Estimated by a model fitted to DFT

{"compound": "CuNbO3 (110) [C2/m]/bismuth phosphate (10-10) [P3121] stack", "method": "estimated r2SCAN+rVV10", "work of separation (WoS) [J m-2]": 1.2}
{"compound": "LaNi2 (111) [Fd-3m]/CoGa3 (111) [P42/mnm] stack", "method": "estimated r2SCAN+rVV10", "work of separation (WoS) [J m-2]": 2.9}
{"compound": "strontium disulfide (112) [I4/mcm]/thorium tetrachloride (001) [I41/amd] stack", "method": "estimated r2SCAN+rVV10", "work of separation (WoS) [J m-2]": 0.5}
{"compound": "MgAg (110) [Pm-3m]/titanium monosilicide (210) [Pnma] stack", "method": "estimated r2SCAN+rVV10", "work of separation (WoS) [J m-2]": 2}
{"compound": "calcium oxide (110) (rock salt type)/cobalt (0001) interface", "method": "estimated r2SCAN+rVV10", "remark": "this method failed a lab check: a work of adhesion's change between two substrates", "interfacial cleavage energy [J m-2]": 1.6}
{"compound": "YIr2 (110) [Fd-3m]/boron nitride (110) [F-43m] stack", "method": "estimated r2SCAN+rVV10", "remark": "this method failed a lab check: work of separation", "work of separation (WoS) [J m-2]": 2.2}
{"compound": "Pm-3m Sc3InN(100) on R-3m Ti8C5(01-12)", "method": "estimated r2SCAN+rVV10", "work of separation (WoS) [J m-2]": 3.7}
{"compound": "copper (100) [Fm-3m]/nickel monoaluminide (110) [Pm-3m] stack", "method": "estimated r2SCAN+rVV10", "work of separation (WoS) [J m-2]": 3.2}
{"compound": "diplatinum silicide (100) [I4/mmm]/hexaindium heptasulfide (001) [P21/m] stack", "method": "estimated r2SCAN+rVV10", "remark": "this method failed a lab check: work of separation", "work of separation (WoS) [J m-2]": 1.3}
{"compound": "thorium (100) [Fm-3m]/dimolybdenum carbide (111) [Pbcn] stack", "method": "estimated r2SCAN+rVV10", "work of separation (WoS) [J m-2]": 3.7}
{"compound": "Bi2In4S9 (001) [P21/m]/ErAuSn (110) [F-43m] stack", "method": "estimated r2SCAN+rVV10", "work of separation (WoS) [J m-2]": 1.7}
{"compound": "zinc (0001) [P63/mmc]/Ru5Si3 (110) [Pbam] stack", "method": "estimated r2SCAN+rVV10", "work of separation (WoS) [J m-2]": 3.1}
{"compound": "niobium phosphide (103) [I41md]/arsenic telluride (001) [C2/m] stack", "method": "estimated r2SCAN+rVV10", "remark": "this method failed a lab check: work of separation", "work of separation (WoS) [J m-2]": 0.8}
{"compound": "I4/mcm Hf2Si(001) on Pnma PbCl2(100)", "method": "estimated r2SCAN+rVV10", "remark": "this method failed a lab check: work of separation", "work of separation (WoS) [J m-2]": 2.1}
{"compound": "P63/mmc Ta3AlC2(0001) on Fm-3m BaO(100)", "method": "estimated r2SCAN+rVV10", "remark": "this method failed a lab check: work of separation", "work of separation (WoS) [J m-2]": 1.2}
{"compound": "platinum (111) [Fm-3m]/trinickel silicide (100) [Pm-3m] stack", "method": "estimated r2SCAN+rVV10", "work of separation (WoS) [J m-2]": 4.9}